ZrTaSi<sub>2</sub>PS (P2<sub>1</sub>/m, no. 11), (010) surface by ML-r²SCAN+D4 → vacuum work function 4.79 eV
Tl<sub>2</sub>GeI<sub>2</sub>S<sub>2</sub> (I4/mmm, no. 139) by ML-r²SCAN+rVV10 → average electron effective mass 0.29 mₑ
AlAs<sub>0.0625</sub>Sb<sub>0.9375</sub>/MgSe heterostructure, pseudomorphic on GaSb(110) by ML-HSE06 + spin-orbit coupling (remark: this method failed a lab check) → conduction band lineup (MgSe measured from AlAs<sub>0.0625</sub>Sb<sub>0.9375</sub>) -0.46 eV
melt-quenched amorphous Si–Pb–O–N (34.8 at.% Si, 3.9 at.% Pb, 36.8 at.% O and 24.5 at.% N) by ML-r²SCAN+rVV10 (remark: a learned potential made the glass) → elastic modulus 118 GPa